Properties predicted by machine learning for possibly hypothetical materials:

| Crystal | Space group | Functional | ΔH$_{f}$ [eV per atom] |
|---|---|---|---|
| Pt$_{2}$SeO$_{3}$ | P2$_{1}$, monoclinic | ML-r²SCAN | -0.57 |